# Neural-network predictions for materials that may not exist

When Mg(P) in hexagonal Ca₂CuZn₂P₃ (P6₃/mmc) (at the chemical potential limit most favorable to the defect) is calculated with ML-r2SCAN with HSE06 band edges (remark: further charges may be stable), the defect formation enthalpy with the Fermi energy at midgap is 2.44 eV.